This document contains no calculations or measurements, only machine-learned estimates of what each named method would give. Some random noise has been added.

In ML-HSE06 hybrid DFT, the binding energy Eb (neutral pair from neutral constituents, positive means attraction) associated with a complex of a substitutional beryllium dopant and interstitial nitrogen in diamond cubic Si (Fd-3m, #227) is 2.0 eV.
Method: ML-r2SCAN meta-GGA; property: segregation energy (best interface site versus semiconductor bulk, negative values favour pile-up); structure: the YAu/Si(110) heterointerface hosting zirconium at an interstitial site (remark: an idealized interface); value: -1.49 eV.
The binding energy E<sub>b</sub> (positive = bound) for neutral defects obtained with ML-HSE06 hybrid DFT for H on Ge's site next to interstitial Ru in zinc-blende SiGe (F-43m, an ordered alloy) is about 3.83 eV.
Property: work of separation after relaxation; system: the Ag(001)-on-HfSi(111) (FeB type) interface carrying 12.4 aluminum atoms per square nanometre (remark: not checked against measurements); ML-r2SCAN meta-GGA value: 1.9 J m⁻².
Applied to the Ti(0001)-on-NbO(110) (niobium monoxide type) interface carrying 8.0 atoms/nm² of oxygen (remark: this method has passed no lab check, and failed one on pairs that react), ML-r2SCAN+rVV10 gives the relaxed separation work as 3.0 J m⁻².
With the ML-r2SCAN meta-GGA functional, the relaxed work of separation (cost per unit area of detaching the film, with the impurity on the more favourable face) for the Pd(001)/ZnO(10-10) (wurtzite type) stack with 1 ML of manganese between the layers (remark: not checked against measurements) works out to about 2.3 J m⁻².
For a H–Al defect pair (H$_{i}$–Al$_{i}$) in theta-Al$_{2}$O$_{3}$, ML-HSE06 hybrid DFT gives the binding energy E$_{b}$ (neutral defects, isolated defects minus complex) as 2.09 eV.
If you need the pairing energy (neutral defects, isolated defects minus complex) for the In-Au pair (In_Be–Auᵢ) in bromellite (beryllia), ML-HSE06 hybrid DFT gives 4.4 eV.
For interstitial chlorine bound to the vacancy-dopant cluster Mg4V in diamond cubic Si (Fd-3m) (remark: all defects neutral), the stepwise interstitial binding energy at the ML-HSE06 hybrid DFT level of theory is 5.4 eV.
The table lists the ML-HSE06 hybrid DFT pair binding energy for neutral defects (energy released on pairing) for the complex formed by As replacing B and a Li interstitial defect (As$_{\mathrm{B}}$–Li$_{\mathrm{i}}$) in hexagonal BN as 2.55 eV.
